Provenance: each value below was estimated by a machine-learned model emulating the named method, and none was calculated or measured. Some random noise has been added.

ML-estimated r²SCAN puts the energy of segregation (dopant at the optimal interface site minus dopant in the semiconductor) for an interstitial iron atom at the interface between Tl and Ge(111) (remark: an idealized interface) at -1.53 eV.
For reference, the ML-estimated r²SCAN segregation energy (dopant energy at the best interface site minus that inside the semiconductor) for substitutional gallium on the Si site at an interface site in the HfZn2 (relaxed from COD 7221109)/Si(110) stack (remark: an idealized interface) is -0.90 eV.
The ML-estimated r²SCAN result for the solute segregation energy (energy with the dopant at its preferred interface site less that with it in the semiconductor) of the V3B2/Si(111) heterointerface hosting carbon at a site normally held by Si (remark: an idealized interface) is -0.7 eV.
ML-estimated r²SCAN segregation energy for an extra nitrogen atom between lattice sites at an interface site in the Lu5Si3/Ge(001) stack (remark: an idealized interface): -3.25 eV.
ML-estimated r²SCAN predicts the interfacial segregation energy for the Li_i defect at the interface that Si(111) forms with VN (rock salt) (remark: an idealized interface) to be -0.8 eV.
The segregation energy (minimum dopant energy over interface sites minus its energy within the semiconductor) that ML-estimated r²SCAN assigns to tantalum at an interstitial site at the boundary between Si(111) and a film of Ni2B (remark: an idealized interface) is -2.34 eV.
The ML-estimated r²SCAN result for the interface segregation energy (lowest-energy interface site minus semiconductor bulk site) of an extra carbon atom between lattice sites placed at the La2Ni3-on-Si(110) interface (remark: an idealized interface) is -2.62 eV.
Property: dopant segregation energy (positive if the dopant prefers the semiconductor interior to every interface site); system: the Ru_i defect at an interface site in the HfRh/Si(001) stack (remark: an idealized interface); ML-estimated r²SCAN value: -2.9 eV.
Modelling the Ir2Si (Co2Si type)/SiGe(110) interface with a single oxygen interstitial (remark: an idealized interface) with ML-estimated r²SCAN, one finds that the segregation energy per atom (most stable interface position minus a position inside the semiconductor) is about -1.1 eV.
The ML-estimated r²SCAN prediction for the interface segregation energy (lowest-energy interface site minus semiconductor bulk site) of an interstitial hydrogen atom at an interface site in the CoSi (FeSi type)/Si(111) stack (remark: an idealized interface) is about -1.2 eV.
For interstitial scandium located at the SiGe(110)/Cr boundary (remark: an idealized interface), the dopant segregation energy (positive if the dopant prefers the semiconductor interior to every interface site) at the ML-estimated r²SCAN level of theory is -2.26 eV.
In the case of an interstitial fluorine atom at the VN/Si(110) interface (remark: an idealized interface), the bulk-to-interface segregation energy from ML-estimated r²SCAN is about -1.21 eV.
ML-estimated r²SCAN predicts the minimum segregation energy (interface minus semiconductor interior, at the most favourable site) for the Ga_Si substitutional defect at the interface between Pd and Si(110) (remark: an idealized interface) to be -0.54 eV.
We report the ML-estimated r²SCAN interface segregation energy (referenced to the dopant inside the semiconductor, negative if the best interface site attracts it) for an extra tantalum atom between lattice sites at the junction of NiGe and Si(110) (remark: an idealized interface) as -2.0 eV.
Estimated interfacial dopant segregation energy for the Sb_Si substitutional defect placed at the Pt2Sn3 (relaxed from COD 1522860)-on-Si(001) interface (remark: an idealized interface) (ML-estimated r²SCAN): -1.4 eV.
